| Formula | Theory | Electron Schottky barrier [eV] |
|---|---|---|
| cerium (001) on top of lead fluoride (110) (fluorite type) | ML-r2SCAN+rVV10 with HSE06 band edges | 1.69 |
| Sr(111) on TiO2-ended BaTiO3(001) (cubic perovskite structure) | ML-r2SCAN+rVV10 with HSE06 band edges | -0.21 |
| zinc (0001) on top of Sr-terminated strontium hafnate (101) (orthorhombic perovskite type) | ML-r2SCAN+rVV10 with HSE06 band edges | 2.38 |
| sodium (110) on top of aluminum fluoride (11−20) (rhombohedral trifluoride type) | ML-r2SCAN+rVV10 with HSE06 band edges | 1.48 |
| iridium (111) on top of Sr-terminated strontium hafnate (101) (orthorhombic perovskite type) | ML-r2SCAN+rVV10 with HSE06 band edges | 3.07 |
| vanadium (110) on top of lithium oxide (111) (antifluorite type) | ML-r2SCAN+rVV10 with HSE06 band edges | 3.84 |
| AgMg (110) on top of copper aluminum oxide (01−12) (delafossite type) | ML-r2SCAN+rVV10 with HSE06 band edges | 1.36 |
| titanium aluminide (101) on top of Mg-terminated potassium magnesium fluoride (001) (cubic perovskite type) | ML-r2SCAN+rVV10 with HSE06 band edges | 3.62 |